# Estimates from a network trained on simulations for possibly hypothetical materials (not calculations)

ML-r2SCAN run on VO(PO4) (space group Pnma, orthorhombic), (101) face, from the bulk band edges finished: CBM depth below vacuum = 6.68 eV
ML-HSE06 run on MnGaSi (space group Fdd2), (111) surface, from the bulk band edges finished: CBM depth below vacuum = 3.64 eV
ML-HSE06 run on Ca3Co2Si4O14 (space group Cm), (010) surface, from the bulk band edges finished: CBM depth below vacuum = 4.30 eV
ML-HSE06 run on Be2CdSnS4 (space group I-42m, tetragonal), (101) face, from the bulk band edges finished: CBM depth below vacuum = 3.61 eV
ML-HSE06 run on PtSiO4 (space group Cmmm, orthorhombic), (010) face, from the bulk band edges finished: CBM depth below vacuum = 6.08 eV
ML-r2SCAN run on Li3HfF7 (space group Cm, monoclinic), (010) face, from the bulk band edges finished: CBM depth below vacuum = 1.32 eV
ML-r2SCAN run on Li2BaSiO4 (space group Pc), (110) surface, from the bulk band edges finished: CBM depth below vacuum = -0.52 eV
ML-r2SCAN run on Be6SiO8 (space group Pmn21, orthorhombic), (110) face, from the bulk band edges finished: CBM depth below vacuum = 0.16 eV
ML-HSE06 run on Sr2MnO4 (space group P1, triclinic), (10-1) face, from the bulk band edges finished: CBM depth below vacuum = 2.86 eV
ML-HSE06 run on In2S3 (space group Ia-3), (110) surface, from the bulk band edges finished: CBM depth below vacuum = 4.97 eV
ML-HSE06 run on PrSi2As7O23 (space group F-43m, cubic), (110) face, from the bulk band edges (remark: 4f levels left out) finished: CBM depth below vacuum = 5.84 eV
ML-HSE06 run on Rb2B12H12 (space group Fm-3, cubic), (312) face, from the bulk band edges finished: CBM depth below vacuum = 0.94 eV